Machine-learning estimates, not calculations

1. WSi2(101)/Ta3B2(111) interface: ML-r2SCAN+rVV10 work of separation 4.31 J/m²